ML estimates (not calculations):

crystal & symmetry & case & functional & remark & result \\
\hline
monoclinic O$_{2}$Rb$_{2}$SSb$_{2}$Se & P2$_{1}$/c, monoclinic & - & ML-r2SCAN+rVV10 & - & heat of formation -1.26 eV per atom \\
cubic AsMg$_{3}$N & Pm$\bar{3}$m, cubic & - & ML-DFT (r2SCAN) & - & static dielectric constant κ 27.8 \\
triclinic AsK$_{3}$O$_{8}$V$_{2}$ & P1, triclinic & oxygen self-interstitial & ML-r2SCAN with HSE06 band edges & further charges may be stable & (0/1-) defect level above the top of the valence band 2.41 eV \\
tetragonal Al$_{2}$Ga$_{2}$Hf$_{2}$IrRh & P$\bar{4}$m2, tetragonal & - & ML-DFT (r2SCAN) & - & heat of formation -0.77 eV per atom \\
Co/diamond(111) Schottky junction & - & - & ML-DFT (r2SCAN) & - & interfacial energy 4.11 J m-2 \\
monolayer SnSe supported on Cu(100) & - & - & ML-r2SCAN+rVV10 & - & work of adhesion W$_{adh}$ for rigid separation 1.19 J m-2 \\
amorphous B61H39 at 2.048 g/cm³ & - & - & ML-r2SCAN+rVV10 & a learned potential made the glass & Young's modulus 240 GPa \\
monoclinic C$_{8}$H$_{20}$ClCrNO$_{3}$ & C2, monoclinic & - & ML-DFT (r2SCAN) & - & optical dielectric constant calculated with r2SCAN 2.50 \\
Pnma CaTiO3(001) on I-42d MgGeAs2(001) & - & - & ML-r2SCAN+rVV10 with HSE06 band edges & - & valence band lineup (CaTiO$_{3}$ measured from MgGeAs$_{2}$) -3.33 eV \\
VNi2 on InP(001) & - & - & ML-DFT (r2SCAN) & - & interfacial energy 0.25 J m-2 \\
KNaSrCeO4 & P2/m & - & ML-DFT (r2SCAN) & - & electron effective mass 39 mₑ \\
monoclinic AlK$_{6}$O$_{6}$V & Cm, monoclinic & - & ML-r2SCAN+U+rVV10 & - & modulus of rigidity 18.5 GPa \\
amorphous Al68Si25Hf7 oxide & - & - & ML-r2SCAN with HSE06's shift & a learned potential made the glass; this method failed a lab check & predicted Tauc optical gap 6.10 eV \\
cubic C$_{3}$HfNb$_{3}$ & I4$_{1}$32, cubic & - & ML-DFT (r2SCAN) & - & predicted band-gap energy 0.00 eV \\
orthorhombic InNb$_{4}$Ta & Cmmm, orthorhombic & (112) slab & ML-DFT (r2SCAN) & - & surface energy γ 2.18 J m-2 \\
amorphous Ta68Mg32 oxide & - & - & ML-DFT (r2SCAN) & a learned potential made the glass & predicted bandgap with tail states 3.73 eV \\
CdMnGeO4 & Pnma & - & ML-hybrid DFT (HSE06) & - & predicted band-gap energy 2.26 eV \\
junction between β-Ga$_{2}$O$_{3}$ and β-AlGaO$_{3}$, strained to β-Al$_{0.75}$In$_{0.25}$GaO$_{3}$ (001) & - & - & an ML model of a dielectric-dependent hybrid with spin–orbit coupling & this method failed a lab check & conduction band lineup (β-AlGaO$_{3}$ measured from β-Ga$_{2}$O$_{3}$) 0.91 eV \\
MnNi3 on Si(111) & - & - & ML-DFT (r2SCAN) & - & interfacial energy 0.11 J m-2 \\
a-HfSiO$_{4}$/Sr$_{3}$Cd interface & - & - & ML-DFT (r2SCAN) & a learned potential made the glass; this method failed a lab check & effective work function (EWF) 3.64 eV \\
amorphous Sr57Si43 oxynitride with 17% N & - & - & ML-DFT (r2SCAN) & a learned potential made the glass & energy of formation per atom -2.83 eV per atom \\
monolayer α-In2Se3 (octahedral In down) on AuAl2(111) & - & - & ML-r2SCAN+rVV10 & - & work of adhesion W$_{adh}$ for rigid separation 1.39 J m-2 \\
orthorhombic B$_{2}$MnV & Amm2, orthorhombic & - & ML-r2SCAN, quasi-harmonic to first order & - & direction-averaged linear expansion coefficient α$_{L}$(300 K) computed with the r2SCAN functional 6.3 ppm/K \\
junction between In$_{0.4375}$Al$_{0.5625}$As$_{0.25}$P$_{0.75}$ and Ga$_{0.75}$In$_{0.25}$As, strained to In$_{0.4375}$Al$_{0.5625}$As$_{0.75}$P$_{0.25}$ (110) & - & - & ML-HSE06 with spin–orbit coupling & this method failed a lab check & valence band lineup (In$_{0.4375}$Al$_{0.5625}$As$_{0.25}$P$_{0.75}$ measured from In$_{0.25}$Ga$_{0.75}$As) -0.59 eV \\